# Predictions of a model fitted to DFT for possibly hypothetical materials (not calculations)

When Zn(0001) deposited on anatase-structured TiO2(001) is calculated with ML-r²SCAN+rVV10 with HSE06 band edges, the Ec − EF at the interface is 0.09 eV. When TiN(001) deposited on SrMoO4(112) is calculated with ML-r²SCAN+rVV10 with HSE06 band edges, the Ec − EF at the interface is 0.49 eV. When RuAl(110) deposited on β-gallia-structured Al2O3(100) is calculated with ML-r²SCAN+rVV10 with HSE06 band edges, the Ec − EF at the interface is 2.72 eV. When Pd(001) deposited on AlPO4(10−12) is calculated with ML-r²SCAN+rVV10 with HSE06 band edges, the Ec − EF at the interface is 3.34 eV. We ran ML-r²SCAN+rVV10 with HSE06 band edges on Ir(001) deposited on Ca-terminated CaSnO3(010) and found that its Ec − EF at the interface is 0.87 eV. We ran ML-r²SCAN+rVV10 with HSE06 band edges on Ru(0001) deposited on BaO(001) and found that its Ec − EF at the interface is 1.53 eV. When Sb(0001) deposited on ScPO4(100) is calculated with ML-r²SCAN+rVV10 with HSE06 band edges, the Ec − EF at the interface is 2.07 eV. When Ta(110) on LiYF4(112) (scheelite structure) is calculated with ML-r²SCAN+rVV10 with HSE06 band edges, the Ec − EF at the interface is 3.61 eV. When Cr(110) on Ca-ended CaZrO3(010) (orthorhombic perovskite structure) is calculated with ML-r²SCAN+rVV10 with HSE06 band edges, the Ec − EF at the interface is 1.34 eV. When TiAl(101) deposited on SnO2-terminated BaSnO3(001) is calculated with ML-r²SCAN+rVV10 with HSE06 band edges, the Ec − EF at the interface is -0.68 eV. We ran ML-r²SCAN+rVV10 with HSE06 band edges on Ga(010) on Si2N2O(010) (sinoite structure) and found that its Ec − EF at the interface is 4.04 eV. When Tl(0001) deposited on LiAlO2(100) is calculated with ML-r²SCAN+rVV10 with HSE06 band edges, the Ec − EF at the interface is 2.02 eV. We ran ML-r²SCAN+rVV10 with HSE06 band edges on Nb(110) deposited on MgF2(100) and found that its Ec − EF at the interface is 2.48 eV. When AgMg(110) deposited on Na2O(110) is calculated with ML-r²SCAN+rVV10 with HSE06 band edges, the Ec − EF at the interface is 0.44 eV. We ran ML-r²SCAN+rVV10 with HSE06 band edges on TiN(001) deposited on BaF2(110) and found that its Ec − EF at the interface is 1.92 eV. When Y(0001) deposited on InTaO4(010) is calculated with ML-r²SCAN+rVV10 with HSE06 band edges, the Ec − EF at the interface is 1.06 eV. We ran ML-r²SCAN+rVV10 with HSE06 band edges on Ca(111) on LaScO3(100) (orthorhombic perovskite structure) and found that its Ec − EF at the interface is 1.25 eV. When Ru(0001) deposited on Sn-terminated CaSnO3(010) is calculated with ML-r²SCAN+rVV10 with HSE06 band edges, the Ec − EF at the interface is 1.43 eV. When Sn(100) deposited on WO3(001) is calculated with ML-r²SCAN+rVV10 with HSE06 band edges, the Ec − EF at the interface is 0.21 eV. When V(110) on BaO(110) (rock salt structure) is calculated with ML-r²SCAN+rVV10 with HSE06 band edges, the Ec − EF at the interface is -0.21 eV. We ran ML-r²SCAN+rVV10 with HSE06 band edges on Bi(0001) deposited on TiO2-terminated SrTiO3(001) and found that its Ec − EF at the interface is 0.77 eV. We ran ML-r²SCAN+rVV10 with HSE06 band edges on Au(001) deposited on rutile-structured GeO2(100) and found that its Ec − EF at the interface is -0.17 eV. When Cr(110) deposited on ScPO4(100) is calculated with ML-r²SCAN+rVV10 with HSE06 band edges, the Ec − EF at the interface is 1.98 eV. We ran ML-r²SCAN+rVV10 with HSE06 band edges on CuPd(110) deposited on Li2O(110) and found that its Ec − EF at the interface is 3.97 eV. We ran ML-r²SCAN+rVV10 with HSE06 band edges on CuZn(110) on LaAlO3(11−20) (rhombohedral perovskite structure) and found that its Ec − EF at the interface is 1.59 eV. When La(001) on Li3PO4(010) (lithiophosphate structure) is calculated with ML-r²SCAN+rVV10 with HSE06 band edges, the Ec − EF at the interface is 2.53 eV. We ran ML-r²SCAN+rVV10 with HSE06 band edges on CoAl(110) deposited on SrF2(111) and found that its Ec − EF at the interface is 3.18 eV. When In(101) deposited on LaGaO3(120) is calculated with ML-r²SCAN+rVV10 with HSE06 band edges, the Ec − EF at the interface is 2.01 eV. We ran ML-r²SCAN+rVV10 with HSE06 band edges on La(001) on Al2O3(100) (β-gallia structure) and found that its Ec − EF at the interface is 1.30 eV. We ran ML-r²SCAN+rVV10 with HSE06 band edges on CuAu(101) on ZrO2(111) (baddeleyite structure) and found that its Ec − EF at the interface is 1.57 eV. When Na(110) deposited on BeAl2O4(101) is calculated with ML-r²SCAN+rVV10 with HSE06 band edges, the Ec − EF at the interface is 3.49 eV. When Cu(001) deposited on AlF3(01−12) is calculated with ML-r²SCAN+rVV10 with HSE06 band edges, the Ec − EF at the interface is 1.95 eV.